Learned estimates of DFT results for materials that may not exist (not simulated directly)

Compound	Space group	Case	Functional	Result
NiHf4Al	C2/m	-	ML-r²SCAN	energy of the lowest plasmon mode 16.9 eV
Au5As3	P4/mmm	-	ML-r²SCAN	reflectivity at 450 nm 65.5 %
Ga0.3125In0.6875As/AlSb0.1875As0.8125 interface, (110) orientation, at the in-plane lattice constant of GaAs	-	-	ML-HSE06 + spin-orbit coupling	predicted band gap E_g of AlAs0.8125Sb0.1875 1.41 eV
Cs3VSe4	Pnma	-	ML-HSE06	predicted minimum vertical gap between the valence and conduction bands 2.28 eV
ScZrCo2	#8	-	ML-r²SCAN	wavelength at the reflectance minimum 515 nm
C12H16F6N2O4V2	#2	-	ML-r²SCAN+rVV10 shifted to the HSE06 gap	direct-transition absorption coefficient α(589 nm) 0.0 per μm
BaIrAsO6(0001) surface	#149	from the bulk band edges	ML-HSE06	electron affinity (EA) 1.93 eV
CaPdS2	#114	-	ML-r²SCAN+rVV10	stiffness coefficient c66 24.1 GPa